ML-r2SCAN+rVV10 gives the calcium magnesium nitride (0001)/trinickel phosphide (110) interface (remark: this method failed a lab check) a work of separation W_sep of 1.84 J/m2.

ML-r2SCAN+rVV10 predicts that Hf17.9Al13.8La4.7O63.6 glass (remark: a learned potential made the glass) has a density of 7.04 g/cm³.

ML-r2SCAN+rVV10 predicts that Y2ScSe2S [Imm2] has an E_form of -2.07 eV/atom.

ML-r2SCAN gives BaSiP2 [Cmce] a total (electronic + ionic) dielectric constant of 16.2.